Estimates from a network trained on simulations for materials that may not exist (not calculations)

When PtCu2Zn8 (Imm2) is calculated with ML-DFT-r2SCAN, the cohesive energy including spin-orbit coupling is 2.40 eV/atom.

When ytterbium(II) fluoride (Imma) is calculated with ML-DFT-r2SCAN, the cohesive energy including spin-orbit coupling is 5.22 eV/atom.

We ran ML-r2SCAN+rVV10 on In9Cu2Sb4Se3S12 (R-3m) and found that its cohesive energy including spin-orbit coupling is 3.40 eV/atom.

When Sc2ZrRh (P4/mmm) is calculated with ML-DFT-r2SCAN, the cohesive energy including spin-orbit coupling is 5.23 eV/atom.

We ran ML-r2SCAN+rVV10 on HgRhF3 (P21) and found that its cohesive energy including spin-orbit coupling is 3.25 eV/atom.

When Ba2SrSnSe4 (P2/m) is calculated with ML-r2SCAN+rVV10, the cohesive energy including spin-orbit coupling is 4.35 eV/atom.

We ran ML-DFT-r2SCAN on Ta6IrSi (Pm-3) and found that its cohesive energy including spin-orbit coupling is 7.42 eV/atom.

We ran ML-r2SCAN+rVV10 on ZnIn2Se2S2 (C2) and found that its cohesive energy including spin-orbit coupling is 3.33 eV/atom.

We ran ML-DFT-r2SCAN on CsBa4F10 (I4/mmm) and found that its cohesive energy including spin-orbit coupling is 4.88 eV/atom.

When Y5MgCo2 (Immm) is calculated with ML-DFT-r2SCAN, the cohesive energy including spin-orbit coupling is 3.92 eV/atom.

When Ca8InFe6BiN8 (P1) is calculated with ML-DFT-r2SCAN, the cohesive energy including spin-orbit coupling is 4.35 eV/atom.

We ran ML-DFT-r2SCAN on W2ReIr (P4/mmm) and found that its cohesive energy including spin-orbit coupling is 7.33 eV/atom.

When Ba2Sn2Li2S (I4/mmm) is calculated with ML-r2SCAN+rVV10, the cohesive energy including spin-orbit coupling is 3.54 eV/atom.

We ran ML-DFT-r2SCAN on Mg3Hf2 (R-3m) and found that its cohesive energy including spin-orbit coupling is 3.41 eV/atom.

We ran ML-DFT-r2SCAN on Hf16As24Pd7Rh (P-3m1) and found that its cohesive energy including spin-orbit coupling is 5.08 eV/atom.

When K6CdIr2O12 (C2/m) is calculated with ML-DFT-r2SCAN, the cohesive energy including spin-orbit coupling is 3.76 eV/atom.

We ran ML-DFT-r2SCAN on Sr2YAu3 (Cmmm) and found that its cohesive energy including spin-orbit coupling is 3.87 eV/atom.

When Lu4AlSbN (Cmcm) is calculated with ML-DFT-r2SCAN, the cohesive energy including spin-orbit coupling is 5.02 eV/atom.

When Th2Pa2Se7S2 (R32) is calculated with ML-r2SCAN+rVV10, the cohesive energy including spin-orbit coupling is 5.51 eV/atom.

We ran ML-DFT-r2SCAN on SbHfSe3 (C2/m) and found that its cohesive energy including spin-orbit coupling is 4.13 eV/atom.

When EuIrGe2 (Cmcm) is calculated with ML-DFT-r2SCAN, the cohesive energy including spin-orbit coupling is 4.77 eV/atom.

We ran ML-DFT-r2SCAN on ScVB2 (Amm2) and found that its cohesive energy including spin-orbit coupling is 5.94 eV/atom.

We ran ML-DFT-r2SCAN on Ni8Sn2Sb (Immm) and found that its cohesive energy including spin-orbit coupling is 4.19 eV/atom.

When Ca2V2PtAuN2 (P-6) is calculated with ML-DFT-r2SCAN, the cohesive energy including spin-orbit coupling is 5.04 eV/atom.

When BaMgMnGePd (I4/mmm) is calculated with ML-DFT-r2SCAN, the cohesive energy including spin-orbit coupling is 3.47 eV/atom.

We ran ML-DFT-r2SCAN on CaIn6Mo3Pd18Pt10 (Cmm2) and found that its cohesive energy including spin-orbit coupling is 4.59 eV/atom.

When MgScCoPt (F-43m) is calculated with ML-DFT-r2SCAN, the cohesive energy including spin-orbit coupling is 4.48 eV/atom.

We ran ML-r2SCAN+rVV10 on Tl2Mo3Te6 (P-31c) and found that its cohesive energy including spin-orbit coupling is 3.45 eV/atom.

We ran ML-r2SCAN+rVV10 on CuTeI2 (P-1) and found that its cohesive energy including spin-orbit coupling is 2.31 eV/atom.

When Gd2Er14Sb21P3Rh28 (Cm) is calculated with ML-DFT-r2SCAN, the cohesive energy including spin-orbit coupling is 5.06 eV/atom.

We ran ML-r2SCAN+rVV10 on LaY2Ga3As6 (P3m1) and found that its cohesive energy including spin-orbit coupling is 4.36 eV/atom.

When KTlPbF6 (P312) is calculated with ML-DFT-r2SCAN, the cohesive energy including spin-orbit coupling is 3.35 eV/atom.